Estimates only: a machine-learned model predicted what each named method would give, and no value below is a calculation or measurement. Some random noise has been added.

What does estimated r²SCAN give for the film-substrate work of separation (including relaxation, with the impurity remaining on the surface where it is more stable) of Al-terminated Ti₂AlC(0001) (211 MAX type) covered first with 10.5 zirconium atoms per square nanometre and then with Sr(111) (remark: not checked against measurements)? 1.5 J/m².
Applied to the TiN(001)/B-terminated MgB₂(0001) (aluminium diboride type) stack with 2.0e14 phosphorus atoms per square centimetre between the layers (remark: not checked against measurements), estimated r²SCAN gives the relaxed adhesion energy (work per area to split the interface, minimized over which surface keeps the impurity) as about 1.0 J/m².
The estimated r²SCAN number for the separation energy per unit area (after relaxation, impurity kept on the side that minimizes the energy) of the Zr(0001)/La₂O₃(0001) (A-type sesquioxide type) interface after the addition of boron at a dose of 1.2e15 cm^-2 (remark: not checked against measurements) is 1.40 J/m².
The estimated r²SCAN data give the interfacial work of separation (both surfaces relaxed, impurity retained by the one that binds it more strongly) for the Cu(111)-on-B-terminated ZrB₂(0001) (aluminium diboride type) interface carrying chromium at a dose of 1.2e15 cm^-2 (remark: not checked against measurements) as 3.5 J/m².
Q: What is the estimated r²SCAN relaxed work of separation (impurity left on the energetically preferred surface) for the Au(111)/B-terminated W₂B(001) (CuAl2 type) junction incorporating 9.7e14 aluminum atoms per square centimetre (remark: not checked against measurements)? A: 2.6 J/m².
When Mo(110)/ZrC(110) (rock salt type) with 8.0e14 chlorine atoms per square centimetre between film and substrate (remark: this method has passed no lab check, and failed one on pairs that react) is treated with estimated r2SCAN+rVV10, the relaxed interfacial work of separation is 1.18 J/m².
The predicted film-substrate work of separation (including relaxation, with the impurity remaining on the surface where it is more stable) for In(101)/La-terminated La₂SiO₅(010) (X1 oxyorthosilicate type) with fluorine at a dose of 3.2e14 cm^-2 between film and substrate (remark: this method failed a lab check: a work of adhesion's change between two substrates), using estimated r2SCAN+rVV10, is 1.2 J/m².
In the estimated r²SCAN description of Ru(0001) deposited over chromium impurities at 4.0e14 cm⁻² on Y₂SiO₅(1̄11) (X2 oxyorthosilicate type) (remark: not checked against measurements), the work of separation (relaxed separated slabs minus the joined interface, per unit area, with the impurity on its preferred side) is 1.4 J/m².
Question: For the Pd(001)/YOF(0001) (rhombohedral oxyfluoride type) interface after the addition of sulfur at 12.9 atoms per nm² (remark: this method failed a lab check: a work of adhesion's change between two substrates), what is the work of separation (relaxed, with the impurity staying on whichever surface gives the lower energy) in estimated r2SCAN+rVV10? Answer: 0.44 J/m².
